These calculated values have been blurred a little, so none is exact.

In the approximate r2SCAN+rVV10 with HSE06 band edges description of Ba2ZnSb2 (010) (Ibam) deposited on Ca2PI (0001) (R-3m), the conduction offset (film less substrate) is -0.1 eV.
Using approximate r2SCAN+rVV10 with HSE06 band edges, we find that the conduction offset (film less substrate) for BiOI (001) (P4/nmm) deposited on Gd3BiO3 (100) (C2/m) (remark: 4f levels left out) is -2.4 eV.
The approximate r2SCAN+rVV10 with HSE06 band edges value of the conduction offset (film less substrate) for CaCrO4 (100) (I41/amd) deposited on V2O5 (001) (P21/m) is about 2.30 eV.
The table lists the approximate r2SCAN+rVV10 with HSE06 band edges conduction offset (film less substrate) for MoSe2 (0001) (P63/mmc) deposited on Cu3TaSe4 (110) (P-43m) as about -1.19 eV.
Density functional theory with approximate r2SCAN+rVV10 with HSE06 band edges puts the conduction offset (film less substrate) for GeSe (001) (Pnma) deposited on Ag2O3 (010) (Fdd2) at 0.9 eV.
As for LaSF (001) (P4/nmm) deposited on YCuS2 (100) (Pnma), the conduction offset (film less substrate) with approximate r2SCAN+rVV10 with HSE06 band edges comes out at -1.20 eV.
Checked the approximate r2SCAN+rVV10 with HSE06 band edges conduction offset (film less substrate) for P21/c Ba2TiO4(10-1) on P21/m ZrS3(001) and got 4.2 eV.
Here the conduction offset (film less substrate) for Sr2TiO4 (001) (I4/mmm) deposited on Si3N4 (10-10) (P31c) is given by approximate r2SCAN+rVV10 with HSE06 band edges as -3.01 eV.
Within the approximate r2SCAN+rVV10 with HSE06 band edges approximation, the conduction offset (film less substrate) for Fddd Sc2S3(001) on I-42d CuAlTe2(110) takes the value about -1.2 eV.
System: Ge2ON2 (110) (Cmc21) deposited on Ta3N5 (110) (Cmcm); functional: approximate r2SCAN+rVV10 with HSE06 band edges; conduction offset (film less substrate): 1.4 eV.
Note on Sr2Sn (001) (Pnma) deposited on LaBr3 (10-11) (P63/m): conduction offset (film less substrate) with approximate r2SCAN+rVV10 with HSE06 band edges is 0.58 eV.
